Calculated results with some random noise added

ordered ferroelectric HZO (space group Pc), copper interstitial migration, charge state +2, unpaired electrons: 1 | approximate r2SCAN | migration barrier (along [1 0 0]) 2.09 eV
rutile titanium dioxide (space group P4$_{2}$/mnm), zirconium interstitial migration, charge state +4 | approximate r2SCAN (remark: In r2SCAN a form with the displaced host atom further from the guest, or the host further rearranged, lies up to 0.5 eV below the lowest compact form) | migration barrier (along [0 0 1]) 1.47 eV
polar orthorhombic hafnium oxide (space group Pca2$_{1}$), boron interstitial migration, charge state -1 | approximate r2SCAN | migration barrier (along [1 0 0]) 0.94 eV
GaSb (space group F-43m), N migration by the interstitial mechanism, zinc-blende, charge 0, unpaired electrons: 1 | approximate r2SCAN (remark: The search reached its limit of time before it had tried every likely hop, so a lower path is likelier than usual; The final single points moved r2SCAN's barrier by +0.23 eV, so it depends on the k-points, or on which electronic state a run finds) | migration barrier (in all three dimensions) 0.62 eV
LiTaO3 (space group R3c), C migration by the vacancy mechanism, rhombohedral, on O's site, paired with a vacancy of O, charge 0 | approximate r2SCAN (remark: The lowest form's or the saddle's largest moves, in the smaller cell and then in HSE06, add up to over 0.8 Å, so HSE06's value is less sure) | migration barrier (within the (0 0 1) plane) 1.72 eV
HfSiO4 (space group I41/amd), F migration by the interstitial mechanism, zircon-type, charge -1 | approximate HSE06 | migration barrier (along [0 0 1]) 0.15 eV
cuprite cuprous oxide (space group Pn$\bar{3}$m), nitrogen interstitial migration, charge state -1 | approximate r2SCAN (remark: At the lowest form the closed shell isn't the lowest electronic state; In HSE06 the form with 2 unpaired electrons is 0.26 eV lower, and its own barrier is 1.32 eV) | migration barrier (in all three dimensions) 1.65 eV
GeO2 (space group P42/mnm), Cu migration by the interstitial mechanism, rutile, charge +1 | approximate r2SCAN | migration barrier (along [0 0 1]) 0.06 eV
3C-silicon carbide (space group F$\bar{4}$3m), tantalum interstitial migration, charge state +1 | approximate HSE06 (remark: r2SCAN's barrier changed by -0.30 eV from the smaller supercell to the larger, so it may not be converged in the cell's size; In r2SCAN, at the lowest form, the triplet lies only +0.33 eV from the closed shell before it relaxes, and it has a path only in the smaller cell) | migration barrier (in all three dimensions) 1.67 eV
InP (space group F-43m), Mo migration by the interstitial mechanism, zinc-blende, charge +1, unpaired electrons: 5 | approximate HSE06 (remark: The test that the top is a first-order saddle didn't settle) | migration barrier (in all three dimensions) 1.15 eV
zincblende zinc sulfide (space group F$\bar{4}$3m), boron interstitial migration, charge state -1 | approximate r2SCAN | migration barrier (in all three dimensions) 0.58 eV
zincblende cadmium telluride (space group F$\bar{4}$3m), tungsten interstitial migration, charge state +1, unpaired electrons: 3 | approximate r2SCAN (remark: The search reached its limit of time before it had tried every likely hop, so a lower path is likelier than usual; If the spin changes on the way, to 5 unpaired electrons, the barrier in r2SCAN could be as low as 0.75 eV) | migration barrier (in all three dimensions) 0.97 eV